Approximate values from a learned model for real and hypothetical materials:

We ran ML-r²SCAN on GaPdBa2 (R3m) and found that its cohesive energy is 3.32 eV/atom.

When the neutral O vacancy in TcVHf7LiSr2O22 (Pc) (O-rich conditions) is calculated with ML-r²SCAN, the change of net moment is 1.96 μB.

When Dy2O6Te (C2/c) (at 300 kelvin) is calculated with ML-r²SCAN, the median lifetime (heat carriers) is 9.8 ps.

We ran ML-r²SCAN on La6RuPdPt2 (R3) and found that its resistivity times mean free path along worst axis is 35.9 ×10⁻¹⁶ Ω m².

We ran ML-r2SCAN shifted to the HSE06 gap on TaAlSrO5 (C2/c) and found that its refractive index at 589 nm is 1.91.

We ran ML-r²SCAN on NbGaO4 (Pnc2) (at 300 kelvin) and found that its lattice thermal conductivity is 5.1 W/(m K).

We ran ML-r²SCAN on In5PtPd4 (P4/mmm) and found that its volume is 17.4 Å³/atom.

We ran ML-r2SCAN+U on Cr7NiO12 (R3c) and found that its wavelength (dip in reflectance) is 605 nm.

We ran ML-r²SCAN on InMg2LiAs4 (Pc) and found that its density is 4.19 g/cm³.

We ran ML-r²SCAN on Ni4SnAs3 (Imm2) and found that its elastic constant (C11) is 210 GPa.

When Zr2Sc2Mn10NiB4Pd (Cmm2) is calculated with ML-r²SCAN, the lowest plasma frequency is 0.96 eV.

When Au8IrCuZn5Y3 (I4) is calculated with ML-r²SCAN, the colour CIELAB (L*) is 82.5.